{"compound": "C1 Cl3 Hg2 K1 O3", "space_group": "Cmc2₁, #36", "method": "ML-r2SCAN+rVV10 shifted to the HSE06 gap", "Vd": 25.2}